* ordered Ga0.875Al0.125P in F-43m, Co substituting for Al (CoAl): ML-r²SCAN, against HSE06's band edges defect's deepest level, from the nearer band edge 0.54 eV
* ZnP2 in P2_1/c, Si substituting for P (SiP): ML-r²SCAN, against HSE06's band edges defect's deepest level, from the nearer band edge 0.60 eV
* YCu2LiO4 in P3m1, interstitial H: ML-r²SCAN, against HSE06's band edges defect's deepest level, from the nearer band edge 0.88 eV
* Ruddlesden-Popper Ca3Ti2O7, Zr substituting for Ti (ZrTi): ML-r²SCAN, against HSE06's band edges defect's deepest level, from the nearer band edge 0.54 eV
* Al2GeI8 in C2/m, Cu substituting for Al (CuAl): ML-r²SCAN+rVV10, against HSE06's band edges defect's deepest level, from the nearer band edge 1.42 eV
* Ba2Sc2O5 in C2/m, vanadium substituting for Sc: ML-r²SCAN, against HSE06's band edges defect's deepest level, from the nearer band edge 2.08 eV
* Sr2BS6 in P2_1/c, Na substituting for Sr (NaSr): ML-r²SCAN+rVV10, against HSE06's band edges defect's deepest level, from the nearer band edge 0.82 eV
* Zr2GeTiO8 in I-4, H in an interstitial position (H(i)): ML-r²SCAN, against HSE06's band edges defect's deepest level, from the nearer band edge 0.94 eV
* Zr6Si2Se5S3O14 in P-1, interstitial H: ML-r²SCAN+rVV10, against HSE06's band edges defect's deepest level, from the nearer band edge 0.66 eV
* HgS in P3_221, H in an interstitial position (H(i)): ML-r²SCAN+rVV10, against HSE06's band edges defect's deepest level, from the nearer band edge 0.376 eV
* Rb6HgTe4 in P6_3mc, Sb substituting for Te (SbTe): ML-r²SCAN+rVV10, against HSE06's band edges defect's deepest level, from the nearer band edge 0.89 eV
* BaSrO2 in R-3m, interstitial Ga: ML-r²SCAN, against HSE06's band edges defect's deepest level, from the nearer band edge 0.98 eV
* YSb3Te6 in R-3m, H in an interstitial position (H(i)): ML-r²SCAN+rVV10, against HSE06's band edges defect's deepest level, from the nearer band edge 0.352 eV
* ScVO4 in I4_1/amd, Cr substituting for Sc (Cr(Sc)): ML-r²SCAN, against HSE06's band edges defect's deepest level, from the nearer band edge 1.29 eV
* Tb2Si2O7 in Fd-3m, O vacancy (VO): ML-r²SCAN+rVV10, against HSE06's band edges (remark: 4f levels left out) defect's deepest level, from the nearer band edge 2.44 eV
* ordered Ga0.75Al0.25N in Pm, Be substituting for Al (BeAl): ML-r²SCAN, against HSE06's band edges defect's deepest level, from the nearer band edge 0.66 eV
* ordered ZnTe0.5Se0.5 in I-42d, H in an interstitial position (H(i)): ML-r²SCAN, against HSE06's band edges defect's deepest level, from the nearer band edge 1.01 eV
* Rb2In7Sn2Te10 in C2, interstitial H: ML-r²SCAN+rVV10, against HSE06's band edges defect's deepest level, from the nearer band edge 0.326 eV
* LiSc2B3Se2S6 in Pmmn, As substituting for Se (AsSe): ML-r²SCAN+rVV10, against HSE06's band edges defect's deepest level, from the nearer band edge 0.97 eV
* Zn2GeO4 in R-3, Fe substituting for Zn (FeZn): ML-r²SCAN, against HSE06's band edges defect's deepest level, from the nearer band edge 1.08 eV
* Sc2Si2O7 in P4_32_12, O vacancy (VO): ML-r²SCAN, against HSE06's band edges defect's deepest level, from the nearer band edge 2.84 eV
* AsS2 in P2_1, vanadium substituting for As: ML-r²SCAN+rVV10, against HSE06's band edges defect's deepest level, from the nearer band edge 0.77 eV
* LuTaO4 in C2/c, Y substituting for Lu (YLu): ML-r²SCAN, against HSE06's band edges defect's deepest level, from the nearer band edge 0.76 eV
* Zn4Se3S in R3m, interstitial Co: ML-r²SCAN, against HSE06's band edges defect's deepest level, from the nearer band edge 0.67 eV